La3Pd2Ge4 (C2/m) was studied in ML-r2SCAN, where its average interband ε₂ between 800 and 2500 nm equals 28.
Within ML-r2SCAN+U, LaMn8ZnIr3O24 (P4/mmm) is found to have an average interband ε₂ between 800 and 2500 nm of 6.
Within ML-r2SCAN, Cd1 Ir1 Si1 (P2_1/c) is found to have an average interband ε₂ between 800 and 2500 nm of 21.
Within ML-r2SCAN, Pd3 Ta3 Zn2 (Immm) is found to have an average interband ε₂ between 800 and 2500 nm of 46.
Within ML-r2SCAN, Nb6 Sc1 Sn5 (R-3m) is found to have an average interband ε₂ between 800 and 2500 nm of 42.
O1 Pa1 Ti2 (P4/mmm) was studied in ML-r2SCAN, where its average interband ε₂ between 800 and 2500 nm equals 42.
LaSc2Pd4Zn (R-3m) was studied in ML-r2SCAN, where its average interband ε₂ between 800 and 2500 nm equals 48.
Al1 Au3 Ba1 Mg4 Zn1 (P6_3mc) was studied in ML-r2SCAN, where its average interband ε₂ between 800 and 2500 nm equals 42.
TlZn3Pd (Pm-3m) was studied in ML-r2SCAN, where its average interband ε₂ between 800 and 2500 nm equals 37.
Nd5 Tl3 (I4/mcm) was studied in ML-r2SCAN, where its average interband ε₂ between 800 and 2500 nm equals 37.
Au8 La2 Mg2 Sc1 Sn3 (P-4m2) was studied in ML-r2SCAN, where its average interband ε₂ between 800 and 2500 nm equals 41.
Within ML-r2SCAN, Pd6 Pt3 Sn1 (P2_1/m) is found to have an average interband ε₂ between 800 and 2500 nm of 64.